Machine-learning estimates, not calculations

{"compound": "Ir(001) on PtSi(210) (MnP structure)", "method": "ML-estimated r²SCAN+rVV10", "remark": "this method has passed no lab check, and failed one on pairs that react", "work of separation W_sep [J m-2]": 3.85}
{"compound": "Pnma PbBr2(001) on I4/mcm TlInSe2(100)", "method": "ML-estimated r²SCAN+rVV10", "work of separation W_sep [J m-2]": 0.3}
{"compound": "film of tetragonal LaSF(001) on cubic RbGeI3(100)", "method": "ML-estimated r²SCAN+rVV10", "work of separation W_sep [J m-2]": 0.39}
{"compound": "film of tetragonal FePt(101) on cubic Ta(111)", "method": "ML-estimated r²SCAN+rVV10", "work of separation W_sep [J m-2]": 4.42}
{"compound": "film of hexagonal WC(10-10) on hexagonal MoP(0001)", "method": "ML-estimated r²SCAN+rVV10", "work of separation W_sep [J m-2]": 5.92}
{"compound": "film of cubic Ta(110) on orthorhombic Mo2C(010)", "method": "ML-estimated r²SCAN+rVV10", "work of separation W_sep [J m-2]": 5.11}
{"compound": "film of cubic ErSb(100) on cubic BaO(100)", "method": "ML-estimated r²SCAN+rVV10", "remark": "this method failed a lab check: work of separation", "work of separation W_sep [J m-2]": 0.62}
{"compound": "film of hexagonal V2AlC(0001) on cubic NbO(100)", "method": "ML-estimated r²SCAN+rVV10", "work of separation W_sep [J m-2]": 4.36}
{"compound": "film of rhombohedral Ni3S2(01-12) on cubic SiGe(110)", "method": "ML-estimated r²SCAN+rVV10", "remark": "this method failed a lab check: work of separation", "work of separation W_sep [J m-2]": 2.8}
{"compound": "film of orthorhombic ScGe2(010) on cubic LaSn3(100)", "method": "ML-estimated r²SCAN+rVV10", "work of separation W_sep [J m-2]": 1.76}
{"compound": "film of rhombohedral NaInSe2(10-14) on cubic InP(110)", "method": "ML-estimated r²SCAN+rVV10", "work of separation W_sep [J m-2]": 0.6}
{"compound": "film of cubic BaO(100) on cubic FeS2(100)", "method": "ML-estimated r²SCAN+rVV10", "work of separation W_sep [J m-2]": 0.61}
{"compound": "Zr(0001)/W5Si3(101)", "method": "ML-estimated r²SCAN+rVV10", "remark": "this method has passed no lab check, and failed one on pairs that react", "work of separation W_sep [J m-2]": 4.46}
{"compound": "film of orthorhombic DyCl3(010) on cubic PbF2(110)", "method": "ML-estimated r²SCAN+rVV10", "work of separation W_sep [J m-2]": 0.21}
{"compound": "Fm-3m Cu(111) on R-3m NaN3(01-12)", "method": "ML-estimated r²SCAN+rVV10", "remark": "this method failed a lab check: work of separation", "work of separation W_sep [J m-2]": 0.5}
{"compound": "film of tetragonal PdHg(110) on cubic PbS(111)", "method": "ML-estimated r²SCAN+rVV10", "remark": "this method failed a lab check: work of separation", "work of separation W_sep [J m-2]": 0.78}
{"compound": "P-6m2 WC(10-11) on P63/mmc La(0001)", "method": "ML-estimated r²SCAN+rVV10", "work of separation W_sep [J m-2]": 3.18}
{"compound": "Cu3Au(111) on HfO2(110) (polar orthorhombic hafnia structure)", "method": "ML-estimated r²SCAN+rVV10", "remark": "this method failed a lab check: a work of adhesion's change between two substrates", "work of separation W_sep [J m-2]": 1.32}
{"compound": "film of cubic TiRe(110) on orthorhombic NiB(110)", "method": "ML-estimated r²SCAN+rVV10", "work of separation W_sep [J m-2]": 4.67}
{"compound": "film of hexagonal ScTe(10-10) on rhombohedral RbLuSe2(0001)", "method": "ML-estimated r²SCAN+rVV10", "remark": "this method failed a lab check: work of separation", "work of separation W_sep [J m-2]": 0.18}
{"compound": "film of orthorhombic FeB(110) on tetragonal Th2N2Te(103)", "method": "ML-estimated r²SCAN+rVV10", "remark": "this method failed a lab check: work of separation", "work of separation W_sep [J m-2]": 1.77}
{"compound": "film of rhombohedral B13C2(0001) on orthorhombic TlAgTe(101)", "method": "ML-estimated r²SCAN+rVV10", "remark": "this method failed a lab check: work of separation", "work of separation W_sep [J m-2]": 1.32}
{"compound": "film of cubic HfW2(100) on orthorhombic IrSi(011)", "method": "ML-estimated r²SCAN+rVV10", "work of separation W_sep [J m-2]": 4.79}
{"compound": "film of tetragonal Ta3B2(100) on rhombohedral BaTiF6(11-20)", "method": "ML-estimated r²SCAN+rVV10", "remark": "this method failed a lab check: work of separation", "work of separation W_sep [J m-2]": 1.12}